MnSi₄P₅ in P1 was studied in ML-r²SCAN, where its bulk modulus B0 equals 113 GPa.
TiBi₂Ca₃Ge₂O₁₂ in I4₁/acd was studied in ML-r²SCAN, where its bulk modulus B0 equals 106 GPa.
Within ML-r²SCAN, Rh₃Ca₂La in Cmmm is found to have a bulk modulus B0 of 80 GPa.
Na₃PO₃S in R3c was studied in ML-r²SCAN, where its bulk modulus B0 equals 41.8 GPa.
MnAlS₂O₈ in C2/m was studied in ML-r2SCAN+U, where its bulk modulus B0 equals 76 GPa.
Within ML-r2SCAN+rVV10, MnTlF₃ in Pc is found to have a bulk modulus B0 of 55 GPa.
Within ML-r²SCAN, SbOF in P212121 is found to have a bulk modulus B0 of 16.7 GPa.
Within ML-r²SCAN, Mg₃Sc₅ in P4/mmm is found to have a bulk modulus B0 of 50.6 GPa.
Ni₁₂Ga₉TiZr₂Y₆ in Cmmm was studied in ML-r²SCAN, where its bulk modulus B0 equals 119 GPa.
Within ML-r2SCAN+rVV10, CuRb₂P in Pnma is found to have a bulk modulus B0 of 22.5 GPa.
Within ML-r2SCAN+rVV10, BiGeTe₃ in P2₁/m is found to have a bulk modulus B0 of 29.8 GPa.
Within ML-r²SCAN, InRbGe in P4/nmm is found to have a bulk modulus B0 of 20.4 GPa.